| Formula | Space group | Functional | Remark | Result |
|---|---|---|---|---|
| amorphous B59P41 oxynitride with 9% N | - | ML-r2SCAN+rVV10 | a learned potential made the glass | elastic modulus (E) 50 GPa |
| Ti3Cu4Sn2 | C2 | ML-DFT (r2SCAN) | - | K_0 131 GPa |
| Sc3Zn5Ge | C2/m | ML-DFT (r2SCAN) | - | plasma energy ħω_p (r2SCAN) 3.1 eV |
| I4/mcm Mo5Si3(110)/C2/m HgZnS2(11-1) interface | - | ML-r2SCAN+rVV10 with HSE06 band edges | this method failed a lab check | Schottky barrier to the conduction band 0.7 eV |